Crystal; Symmetry; Theory; Remark; Highest optical phonon frequency at Γ [1/cm]
Er3 La9 O24 U2; Pca21; ML-r2SCAN; without LO-TO splitting; 693